Learned estimates of DFT results for real and hypothetical materials (not calculations):

orthorhombic GaScSrO4 (space group Cmcm) was studied in ML-r2SCAN, where its shear modulus equals 59 GPa.
Within ML-r²SCAN+rVV10, Pnma InSbS3(001) on Pm-3m KTaO3(110) (remark: this method failed a lab check) is found to have a work of separation of 0.4 J/m².